Surrogate-model predictions

V(100) (Im-3m) grown on TiPtGe(110) (F-43m); ML-estimated r2SCAN+rVV10 (remark: this method failed a lab check: work of separation); work of separation: 3.55 J/m²
film of Zr(0001) on MnP-type PdSi(011); ML-estimated r2SCAN+rVV10 (remark: this method has passed no lab check, and failed one on pairs that react); work of separation: 3.76 J/m²
YB2(10-11) (P6/mmm) grown on NdHg(111) (Pm-3m); ML-estimated r2SCAN+rVV10; work of separation: 2.2 J/m²
Pm-3m Pd3Sn(100) on Fm-3m Pd(111); ML-estimated r2SCAN+rVV10; work of separation: 3.42 J/m²
Pm-3m LaPb3(110) on I-42d AgGaTe2(110); ML-estimated r2SCAN+rVV10 (remark: this method failed a lab check: work of separation); work of separation: 0.97 J/m²
HfIr3(110) (Pm-3m) grown on RbErS2(0001) (R-3m); ML-estimated r2SCAN+rVV10 (remark: this method failed a lab check: work of separation); work of separation: 0.45 J/m²
I4/mcm Mo5Si3(110) on P21/m Ta2Se3(10-1); ML-estimated r2SCAN+rVV10; work of separation: 1.41 J/m²
NbIr(100) (P4/mmm) grown on AlF3(11-20) (R-3c); ML-estimated r2SCAN+rVV10 (remark: this method failed a lab check: work of separation); work of separation: 1.04 J/m²
InP(100) (F-43m) grown on CaCrO4(101) (I4_1/amd); ML-estimated r2SCAN+rVV10; work of separation: 0.87 J/m²
film of Bi(0001) on scheelite-type LiYF4(112); ML-estimated r2SCAN+rVV10 (remark: this method failed a lab check: a work of adhesion's change between two substrates); work of separation: 0.22 J/m²
BaCu2O2(100) (I4_1/amd) grown on YTaO4(001) (P2/c); ML-estimated r2SCAN+rVV10; work of separation: 1.14 J/m²
I4/mcm Ta2Ni(211) on I-4 Ni3P(100); ML-estimated r2SCAN+rVV10; work of separation: 4.91 J/m²
NbIr3(100) (Pm-3m) grown on Cu2HgGeS4(110) (I-42m); ML-estimated r2SCAN+rVV10 (remark: this method failed a lab check: work of separation); work of separation: 2.88 J/m²
Cmmm Ta5B6(010) on Cmcm Nb2B3(010); ML-estimated r2SCAN+rVV10; work of separation: 6.17 J/m²
Sr3SnO(110) (Pm-3m) grown on BeF2(10-11) (P3_121); ML-estimated r2SCAN+rVV10 (remark: this method failed a lab check: work of separation); work of separation: 0.88 J/m²
P63mc GaN(0001)B on P-3m1 ZrSe2(0001); ML-estimated r2SCAN+rVV10; work of separation: 0.53 J/m²